Surrogate-model predictions

With estimated r2SCAN, we obtain for interstitial Ga [+1] in cuprite Cu2O a diffusion barrier of 0.65 eV.

With ML-predicted r2SCAN, we obtain for interstitial Ti atoms [+1] in WSe2 (bulk 2H) an activation energy for migration of 1.65 eV.

With ML-HSE06, we obtain for Fe atom at an interstitial site [+3] in SiO2 (α-quartz) an activation energy for migration of 0.2 eV.

Calculations on vacancy-mediated carbon diffusion in Sc2O3 [Ia-3] (bixbyite, on O's site, paired with a vacancy of O, charge 0) with ML-r2SCAN yield a long-range migration barrier of 2.09 eV.

Calculations on Ti_int in the +4 charge state in orthorhombic Si2N2O with ML-HSE06 yield an activation energy for migration of 1.19 eV.

Calculations on Ge_N with a neighbouring V_N in TaN (WC-type) with estimated r2SCAN yield a hopping barrier for long-range diffusion of 5.12 eV.

Calculations on Co(i) with charge 0 in GaN (wurtzite) with ML-estimated HSE06 yield an activation energy for migration of 0.74 eV.

With ML-HSE06, we obtain for interstitially diffusing Ag carrying total charge 0 in SiGe (ordered zinc-blende) a rate-limiting migration barrier of 0.55 eV.